crystal; symmetry; method; bulk modulus [GPa]
PdAuV2; Fm-3m; ML-r²SCAN+rVV10; 162
trigonal Y₂Zr₄C₃N₃; P3m1; ML-r2SCAN; 213
tetragonal AgMnIn₂Te₄; I4̄2m; ML-r²SCAN+rVV10; 37.8
cubic K₂Ca₂(SO₄)₃; P2₁3; ML-r²SCAN+rVV10; 41.8